Slide 4: ClOTe at a glance
ML-estimated Debye temperature: 190 K
In Mn2Cu2Bi2Te6Se the ML-estimated Debye temperature is 160 K at room temperature.
Assume the ML-estimated Debye temperature of Fe0.9Ga0.1 is 374 kelvins.
Regarding Cu0.03Ta0.9Sb0.1S2, its ML-estimated characteristic Debye temperature is 232 kelvins.
The ML-estimated Debye characteristic temperature exhibited by ZnSb2 is 247 K.
LaFePO0.9F0.1 | ML-estimated Debye temperature | 390 kelvin
Per our discussion, Nb0.25Hf0.75 has an ML-estimated Debye characteristic temperature of 124 K.
The room-temperature ML-estimated θ_D in C4H10Al0.2Ga0.8 [I41md] is 257 K.
The ML-estimated Debye temperature exhibited by Pd0.26Rh0.74 is 491 K.
Ta7Si3 has an ML-estimated Debye temperature of approximately 385 kelvins.